crystal & symmetry & system & method & surface energy per unit area [J/m2] \\
\hline
Sc2Mo & I4/mmm & (110) surface & ML-r2SCAN & 1.31 \\
cubic La$_4$BAs$_3$Rh$_9$ & No. 221 & (221) face & ML-r2SCAN & 1.15 \\
monoclinic Tl$_4$SiS$_4$ & No. 9 & (010) face & ML-r2SCAN & 0.14 \\
monoclinic K$_2$SnCl$_3$F & No. 9 & (010) face & ML-r2SCAN & 0.14 \\
tetragonal Ti$_3$Si & No. 86 & (121) face & ML-r2SCAN+rVV10 & 2.37 \\
Hf3CAu2 & R-3m & (10-11) surface & ML-r2SCAN & 1.84 \\
Ga7C & P-1 & (-111) surface & ML-r2SCAN & 0.58 \\
hexagonal ThCd$_3$ & No. 194 & (11-24) face & ML-r2SCAN & 0.98 \\